# Learned estimates of DFT results for real and hypothetical materials (not simulated directly)

ML-r2SCAN run on germanium in nickel at 750 K finished: grain boundary segregation free energy = -0.37 eV
ML-r2SCAN run on iridium in aluminum at 750 K finished: grain boundary segregation free energy = -0.62 eV
ML-r2SCAN run on nitrogen in tantalum at 650 K finished: grain boundary segregation free energy = -1.28 eV
ML-r2SCAN run on F in hcp Co at 700 K finished: grain boundary segregation free energy = -1.12 eV
ML-r2SCAN run on indium in silver at 800 K finished: grain boundary segregation free energy = -0.11 eV
ML-r2SCAN run on chromium in gold at 750 K finished: grain boundary segregation free energy = -0.10 eV
ML-r2SCAN run on Co in Mo at 600 K finished: grain boundary segregation free energy = -1.05 eV
ML-r2SCAN run on Mg-doped hcp-Co at 650 K finished: grain boundary segregation free energy = -0.46 eV
ML-r2SCAN run on arsenic in nickel at 550 K finished: grain boundary segregation free energy = -0.64 eV
ML-r2SCAN run on chromium in iridium at 700 K finished: grain boundary segregation free energy = -0.11 eV
ML-r2SCAN run on In in Rh at 750 K finished: grain boundary segregation free energy = -0.52 eV
ML-r2SCAN run on Ba-doped hcp-Co at 700 K finished: grain boundary segregation free energy = -2.05 eV
ML-r2SCAN run on scandium in cobalt at 600 K finished: grain boundary segregation free energy = -0.80 eV
ML-r2SCAN run on thallium in palladium at 700 K finished: grain boundary segregation free energy = -0.26 eV
ML-r2SCAN run on lead in silver at 450 K finished: grain boundary segregation free energy = -0.33 eV
ML-r2SCAN run on Sn in Al at 550 K finished: grain boundary segregation free energy = -0.67 eV
ML-r2SCAN run on tin in molybdenum at 400 K finished: grain boundary segregation free energy = -0.95 eV
ML-r2SCAN run on iodine in rhodium at 600 K finished: grain boundary segregation free energy = -1.32 eV
ML-r2SCAN run on Be in Al at 550 K finished: grain boundary segregation free energy = -0.38 eV
ML-r2SCAN run on Li in Rh at 500 K finished: grain boundary segregation free energy = -0.29 eV
ML-r2SCAN run on thallium in copper at 750 K finished: grain boundary segregation free energy = -0.73 eV
ML-r2SCAN run on rhodium in nickel at 450 K finished: grain boundary segregation free energy = -0.26 eV
ML-r2SCAN run on gold in ruthenium at 800 K finished: grain boundary segregation free energy = -0.69 eV
ML-r2SCAN run on iodine in gold at 550 K finished: grain boundary segregation free energy = -0.71 eV
ML-r2SCAN run on chlorine in molybdenum at 450 K finished: grain boundary segregation free energy = -2.27 eV
ML-r2SCAN run on zinc in silver at 700 K finished: grain boundary segregation free energy = -0.14 eV
ML-r2SCAN run on Tl in Cu at 900 K finished: grain boundary segregation free energy = -0.72 eV
ML-r2SCAN run on gallium in aluminum at 700 K finished: grain boundary segregation free energy = -0.24 eV
ML-r2SCAN run on chromium in iridium at 400 K finished: grain boundary segregation free energy = -0.14 eV
ML-r2SCAN run on lead in platinum at 550 K finished: grain boundary segregation free energy = -0.59 eV
ML-r2SCAN run on technetium in silver at 850 K finished: grain boundary segregation free energy = -0.03 eV
ML-r2SCAN run on S in Pt at 600 K finished: grain boundary segregation free energy = -1.21 eV